Estimated by a model fitted to DFT

{"formula": "dinickel boride (211)/ruthenium diboride (001)", "xc": "ML-predicted r²SCAN+rVV10", "work of interfacial separation [J m-2]": 3.82}
{"formula": "tin dioxide (101) (rutile structure) covered by iridium(111)", "xc": "ML-predicted r²SCAN+rVV10", "remark": "this method failed a lab check: a work of adhesion's change between two substrates", "work of separation (WoS) [J m-2]": 2.04}
{"formula": "triiron silicide (110)/manganese titanate (01-12)", "xc": "ML-predicted r²SCAN+rVV10", "remark": "this method failed a lab check: work of separation", "work of interfacial separation [J m-2]": 1.47}
{"formula": "scandium fluoride (110)/Ba3As14(010)", "xc": "ML-predicted r²SCAN+rVV10", "work of interfacial separation [J m-2]": 0.72}
{"formula": "rhenium trioxide (110) (rhenium trioxide structure) covered by lead(001)", "xc": "ML-predicted r²SCAN+rVV10", "remark": "this method has passed no lab check, and failed one on pairs that react", "work of separation (WoS) [J m-2]": 0.55}
{"formula": "HoMg(100)/Nb5Ge3(110)", "xc": "ML-predicted r²SCAN+rVV10", "work of interfacial separation [J m-2]": 3.17}
{"formula": "titanium diboride (0001)/cobalt(II) fluoride (100)", "xc": "ML-predicted r²SCAN+rVV10", "remark": "this method failed a lab check: work of separation", "work of interfacial separation [J m-2]": 3.46}
{"formula": "gallium(100)/YGe(010)", "xc": "ML-predicted r²SCAN+rVV10", "work of interfacial separation [J m-2]": 1.91}
{"formula": "Pm-3m YbIn(100) on Cmcm Ta3N5(110)", "xc": "ML-predicted r²SCAN+rVV10", "remark": "this method failed a lab check: work of separation", "work of interfacial separation [J m-2]": 1.98}
{"formula": "tantalum diboride (0001)/pentamolybdenum trisilicide (101)", "xc": "ML-predicted r²SCAN+rVV10", "work of interfacial separation [J m-2]": 5.05}
{"formula": "Imm2 Cu2GeTe3(010) on Fm-3m NiO(100)", "xc": "ML-predicted r²SCAN+rVV10", "remark": "this method failed a lab check: work of separation", "work of interfacial separation [J m-2]": 0.68}
{"formula": "P4/mmm MnPt(101) on Pmmn RuB2(001)", "xc": "ML-predicted r²SCAN+rVV10", "work of interfacial separation [J m-2]": 3.73}